Estimated by a model fitted to DFT

{"formula": "HfO2", "case": "+3 state of the As_O–V_O complex, monoclinic", "xc": "estimated HSE06", "migration barrier [eV]": 2.64}
{"formula": "alpha-Al2O3", "sg": "R-3c", "case": "C_Al-Fe_Al pair", "xc": "estimated HSE06", "remark": "shallow levels aren't counted", "depth of the +1/0 level below the CBM [eV]": 4.61}
{"formula": "monoclinic ZrO2", "case": "nearest-neighbour pair of one N atom in an interstitial position and a single F interstitial", "xc": "ML-HSE06", "Fermi-level-dependent binding energy at the conduction band's bottom [eV]": -0.08}
{"formula": "SiC", "sg": "P63mc", "case": "interstitial N diffusion, 4H, charge +1", "xc": "surrogate r2SCAN", "long-range migration barrier [eV]": 2.41}